## MoLa₃Si₆O₁₈ (P3)
ML-r²SCAN results
remark: without LO-TO splitting
highest-frequency Γ mode without LO–TO splitting: 1112 cm^-1